Estimated by a model fitted to DFT

At the ML-estimated r²SCAN+rVV10 level, P3121 IrGe4(0001) on R3m MoS2(0001) (remark: this method failed a lab check: work of separation) shows an interface separation energy of 0.63 J m⁻². At the ML-estimated r²SCAN+rVV10 level, ZrW₂(110)/Ca₂PI(0001) (remark: this method failed a lab check: work of separation) shows an interface separation energy of 0.75 J m⁻². At the ML-estimated r²SCAN+rVV10 level, molybdenum disilicide (101)/gold(I) iodide (001) (remark: this method failed a lab check: work of separation) shows an interface separation energy of 0.67 J m⁻². At the ML-estimated r²SCAN+rVV10 level, F-43m NiMnSb(110) on Pm-3m LiTl(110) shows an interface separation energy of 1.57 J m⁻². At the ML-estimated r²SCAN+rVV10 level, nickel carbide (011̄2)/nickel monosilicide (001) shows an interface separation energy of 4.18 J m⁻². According to ML-estimated r²SCAN+rVV10, diplatinum silicide (101)/strontium bromide (100) (remark: this method failed a lab check: work of separation) has an interface separation energy of 0.77 J m⁻². At the ML-estimated r²SCAN+rVV10 level, dimolybdenum boride (101)/silver aluminum telluride (110) (remark: this method failed a lab check: work of separation) shows an interface separation energy of 2.18 J m⁻². At the ML-estimated r²SCAN+rVV10 level, the interface between cobalt aluminide (110) and titanium dioxide (110) (rutile structure) (remark: this method failed a lab check: a work of adhesion's change between two substrates) shows a work of interfacial separation per unit area of 1.31 J m⁻². According to ML-estimated r²SCAN+rVV10, P63/mmc C(0001) on P-3m1 HfSe2(0001) (remark: this method failed a lab check: work of separation) has an interface separation energy of 0.32 J m⁻². At the ML-estimated r²SCAN+rVV10 level, indium nitride (101̄0)/lanthanum yttrium oxide (110) shows an interface separation energy of 1.32 J m⁻². According to ML-estimated r²SCAN+rVV10, ruthenium aluminide (110)/hexagonal cobalt(0001) has an interface separation energy of 4.13 J m⁻². At the ML-estimated r²SCAN+rVV10 level, R-3m Ti5Al2C3(0001) on Fm-3m ZrB12(111) shows an interface separation energy of 8.3 J m⁻².